Estimated by a model fitted to DFT

We ran surrogate HSE06 on the nearest-neighbour pair of a vacancy on the O sublattice and a single Li atom replacing Hf in monoclinic HfO2 (remark: shallow levels aren't counted) and found that its +1/-1 thermodynamic level below the CBM is 4.37 eV.
We ran estimated HSE06 on an Al_Zr substitution paired with In replacing a Hf atom in Hf0.5Zr0.5O2 in hafnia's polar orthorhombic form, with Hf and Zr in alternate (001) planes (remark: shallow levels aren't counted) and found that its 0/-2 level below the conduction band minimum is 4.16 eV.